ML-r²SCAN+rVV10 shifted to the HSE06 gap gives C18H14Si (C2/c, monoclinic) a long-wavelength index of refraction of 1.82.